Compound; Space group; Functional; Average interband ε₂ between 800 and 2500 nm
ordered Hf0.5Zr0.5Pd; Amm2; ML-r²SCAN; 41.8